{"formula": "NdS (100) (Fm-3m)/AgAlTe2 (101) (I-42d) stack", "xc": "ML-r²SCAN+rVV10 with HSE06 band edges", "remark": "this method failed a lab check; 4f levels left out", "hole barrier [eV]": 1.16}